Values estimated by a neural network for materials that may not exist (not simulated directly):

Calculations on the cubic SrSe (100)/monoclinic As2Te3 (100) heterojunction with ML-r2SCAN+rVV10 with HSE06 band edges yield an E_v(SrSe) - E_v(As2Te3) of -0.2 eV.
Calculations on a C substitutional on P in cubic hafnium diphosphate (space group Pa-3) with ML-HSE06 (remark: further charges may be stable) yield a (0/-) acceptor level above the valence band of 1.7 eV.
Calculations on a neutral O vacancy defect in monoclinic Rb2K2Sb2O5 (space group Cm) (O-rich growth conditions) with ML-r2SCAN yield a defect formation enthalpy ΔH_f of 3.5 eV.
Calculations on monoclinic La6SiSb2S3 (space group C2/m) with ML-r2SCAN+rVV10 yield an estimated energy band gap of 0.0 eV.
Calculations on a Tc substitutional on Se in monoclinic GeSeS (space group P2_1/c) with ML-r2SCAN+rVV10 with HSE06 band edges (remark: further charges may be stable) yield a (0/-) acceptor level above the valence band of 1.7 eV.
With ML-r2SCAN, we obtain for the (211) surface of TiGe (space group Pm-3m) a workfunction of 4.1 eV.
Calculations on monoclinic La2Y4Mg17Sc34 (space group C2/m) with ML-r2SCAN yield a modulus of rigidity (G) of 29 GPa.
With ML-r2SCAN+U, we obtain for Ni15Ti2O19 (space group P-31m) an incompressibility of 193 GPa.